Crystal  Space group  System  Theory  Remark  Result
Ca4MgHgAs4  P21  Hg vacancy  ML-r2SCAN with HSE06 band edges  further charges may be stable  (+/0) donor level above the valence band 0.1 eV
Co3 Fe1 Sc2  R-3m  -  ML-r²SCAN  -  formation energy per atom -0.3 eV per atom
Ti3 V1 Zn2  Cmmm  -  ML-r²SCAN  -  bulk elastic modulus 117 GPa
amorphous silicon aluminum lanthanum oxynitride (Al/(Si+Al+La) = 0.35, La/(Si+Al+La) = 0.2, N/(N+O) = 0.34)  -  -  ML-r²SCAN  a learned potential made the glass  formation energy -2.5 eV per atom
La3CuGeSe7  P63  Dy on Cu's site  ML-HSE  further charges may be stable; 4f levels left out  (+/0) donor level above the valence band 1.8 eV
InxGa1−xSb (x = 0.25)/In0.6875Al0.125Ga0.1875As heterostructure (substrate: GaSb(001))  -  -  ML-HSE06+SOC  this method failed a lab check  conduction band step from In0.25Ga0.75Sb to In0.6875Al0.125Ga0.1875As -0.6 eV
Au1 In1 Pt1(210)  Pmc21  -  ML-r²SCAN  -  E_surf 1.0 J/m^2
Cu3 Mg1 P8 Sn4  Cc  -  ML-HSEsol  without LO-TO splitting  highest optical phonon frequency at Γ 390 1/cm
amorphous Si0.79Bi0.21O1.9  -  -  ML-r2SCAN+rVV10  a learned potential made the glass  formation energy -2.7 eV per atom
Al1 H1 O4 Te1  P-1  Cl dopant on an O site (ClO), growth conditions most conducive to defect formation  ML-r2SCAN with HSE06 band edges  further charges may be stable  formation energy for E_F in the middle of the band gap 2.1 eV
a-Ba0.6Nd0.4O1.2/Ga2AsP  -  -  ML-r2SCAN with hybrid band edges  a learned potential made the glass; this method failed a lab check; 4f levels left out  electron barrier height 0.9 eV
Gd2Si2O7  Pmc21  (110) surface  an ML model of the study of adsorption in HSE06+D4 (starting from r2SCAN's structures)  -  adsorption energy E_ads of OH calculated using HSE06 with the D4 dispersion correction 1.4 eV
Mg1 Ni1 Ti1  I4mm  -  ML-r²SCAN  -  ω_p 3.6 eV
amorphous SiO2/HfO2 with an oxide layer of U, at 10.9×10¹⁴ cations/cm²  -  -  ML-r²SCAN  a learned potential made the glass; this method failed a lab check; the HfO2 is largely crystalline  ΔV_th -0.26 V
La2 S1 Se2  Ibam  La–S antisite pair, charge: 0  ML-r2SCAN+rVV10  -  total energy change on exchanging the positions of two nearby atoms 6.2 eV
In0.1875Al0.625Ga0.1875As/In0.125Al0.875P0.75Sb0.25 heterostructure (substrate: AlAs0.5Sb0.5(001))  -  -  ML-HSE06+SOC  this method failed a lab check  conduction band step from In0.1875Al0.625Ga0.1875As to In0.125Al0.875P0.75Sb0.25 -0.2 eV
nickel (Ni)  P6/mmm  dilute solid solution of ruthenium  ML-r²SCAN  -  E_sol relative to the pure solute element 0.5 eV
amorphous Ge0.11Sb0.02Te0.2Se0.67  -  -  ML-r2SCAN with HSE06's shift  a learned potential made the glass; this method failed a lab check  estimated optical gap E_opt from Tauc extrapolation 1.1 eV
amorphous Si0.46Mg0.23Al0.2Ta0.11O1.72  -  -  ML-r²SCAN  a learned potential made the glass  formation energy -3.0 eV per atom
YScO3 (110)/TcP3 (100) heterojunction  -  -  ML-r2SCAN+rVV10 with HSE06 band edges  -  valence band step from TcP3 to YScO3 -2.9 eV
Ni (100)/single-layer WSe2  -  -  ML-r2SCAN+rVV10 with HSE06 band edges  this method failed a lab check  φ_Bn 0.8 eV
Se4 Sr2 Zr1  Pbam  -  ML-r2SCAN+rVV10  without LO-TO splitting  highest optical phonon frequency at Γ 226 1/cm
Nb2 Os1 Ti1  F-43m  -  ML-r²SCAN  -  formation energy per atom -0.3 eV per atom
Ag (111) on top of YPO4 (100) (zircon structure)  -  -  ML-r2SCAN+rVV10  this method failed a lab check  work of separation 0.6 J/m^2
O3 Sr1 Tc1  C2/m  -  ML-PBEsol+U  -  high-frequency dielectric constant 7.9
amorphous germanium aluminum oxynitride (Al/(Ge+Al) = 0.29, N/(N+O) = 0.35)  -  -  an ML model of a learned potential  -  density 3.7 g/cm^3
Ca3 Cu8 Pd1  R3m  -  ML-r²SCAN  -  shear elastic modulus 33 GPa
Al2 Au4 Cu2 Ir1  Cm  -  ML-r²SCAN  -  ω_p 5.4 eV
β-Al0.25In0.25Ga1.5O3/β-Al1.5In0.25Ga0.25O3 heterostructure (substrate: β-AlGaO3(−201))  -  -  an ML model of a dielectric-dependent hybrid+SOC  this method failed a lab check  valence band step from β-Al1.5In0.25Ga0.25O3 to β-Al0.25In0.25Ga1.5O3 0.3 eV
Ba6 Ge4 Mg3 O21 Ti2  C2  -  ML-r2SCAN+rVV10  -  shear elastic modulus 60 GPa
Ga2AsP (100) [zincblende (110)] covered by YP (100), fit 3  -  -  ML-r2SCAN+rVV10 with HSE06 band edges  this method failed a lab check  φ_Bn 1.2 eV
Ca4 O1 Sb2  I4/mmm  O antisite on the Sb site (OSb)  ML-r2SCAN+rVV10 with HSE06 band edges  further charges may be stable  (0/-) acceptor level above the valence band 1.5 eV